| formula | space group | system | functional | result |
|---|---|---|---|---|
| monoclinic GaVO4 | C2/m | 300 K | ML-r2SCAN | lattice thermal conductivity without isotope scattering 5.1 W m-1 K-1 |
| Ba10Be5ZnO16 | Aea2 | temperature: 300 | ML-r2SCAN | isotope-pure κph at T = 300 K, averaged over directions (BTE, r2SCAN) 1.10 W m-1 K-1 |
| Ga4SbAs3 | P-43m | - | ML-r2SCAN+rVV10 | isotope-pure κph at T = 300 K, averaged over directions (BTE, r2SCAN) 30.5 W m-1 K-1 |
| Eu4OCl6 | P63mc | at 300 K | ML-r2SCAN+rVV10 | lattice thermal conductivity without isotope scattering 0.86 W m-1 K-1 |
| monoclinic K2InNpBr6 | P21/c | 300 K | ML-r2SCAN+U+rVV10 | lattice thermal conductivity without isotope scattering 0.36 W m-1 K-1 |
| monoclinic Al(SO3)F | P21/c | 300 K | ML-r2SCAN | lattice thermal conductivity without isotope scattering 10.5 W m-1 K-1 |
| triclinic CaFe7SnSe13O27 | P-1 | 300 K | ML-r2SCAN+U | lattice thermal conductivity without isotope scattering 1.89 W m-1 K-1 |
| tetragonal La2Pd2S5 | I4/m | 300 K | ML-r2SCAN+rVV10 | lattice thermal conductivity without isotope scattering 3.6 W m-1 K-1 |
| RbNaCr2O7 | P1 | at 300 K | ML-r2SCAN | lattice thermal conductivity without isotope scattering 0.63 W m-1 K-1 |
| orthorhombic ZnIn3AsTe4 | Cmcm | - | ML-r2SCAN+rVV10 | isotope-pure κph at T = 300 K, averaged over directions (BTE, r2SCAN) 3.07 W m-1 K-1 |
| CaCdHf2O6 | P21/m | at 300 K | ML-r2SCAN | lattice thermal conductivity without isotope scattering 3.3 W m-1 K-1 |
| orthorhombic Ba5La6Si2Ni3O21 | Imm2 | - | ML-r2SCAN | isotope-pure κph at T = 300 K, averaged over directions (BTE, r2SCAN) 1.32 W m-1 K-1 |
| RbPrTe2 | P-1 | at 300 K | ML-r2SCAN+rVV10 | lattice thermal conductivity without isotope scattering 1.70 W m-1 K-1 |
| monoclinic RbK3O2As2 | Pm | 300 K | ML-r2SCAN+rVV10 | lattice thermal conductivity without isotope scattering 0.88 W m-1 K-1 |
| GaFeTe2BrCl | P-1 | at 300 K | ML-r2SCAN+rVV10 | lattice thermal conductivity without isotope scattering 1.74 W m-1 K-1 |
| tetragonal ZrSnF8 | P42/m | 300 K | ML-r2SCAN | lattice thermal conductivity without isotope scattering 3.03 W m-1 K-1 |